Estimates from a network trained on simulations for real and hypothetical materials (not first-principles results):

Formula, Symmetry, System, Theory, Remark, Result
amorphous Mo73W27, -, -, ML-r2SCAN, a learned potential made the glass; the modulus is about 15% above a fully relaxed glass's, modulus of elasticity 186 GPa
KLiReH9, "Pnma, no. 62", -, ML-r2SCAN, -, incompressibility 20 GPa
CsNa2BO3, "Pmmn, no. 59", praseodymium-for-sodium substitution, ML-r2SCAN with HSE06 band edges, further charges may be stable; 4f levels left out, (+/0) CTL above the VBM 4.8 eV
MnFeSiO5, "Pnnm, no. 58", -, ML-HSE06, -, electronic dielectric constant 3.8
Y6In4Sn5N7, "R-3m, no. 166", -, ML-r2SCAN, -, ωp 3.5 eV
HfP2Se6, "P42/m, no. 84", -, ML-r2SCAN, -, shear elastic modulus 12 GPa
CeNi2F8, "P1, no. 1", at T = 300 K, ML-r2SCAN+U, -, lattice thermal conductivity without isotope scattering 2.5 W/m-K
Sc2FeGeSi(001) slab, "C2/m, no. 12", -, ML-r2SCAN, -, workfunction 3.6 eV